Neural-network predictions for materials that may not exist:

[ML-r2SCAN] MgN3Re (space group C2/c, #15): estimated Eg^dir = 2.1 eV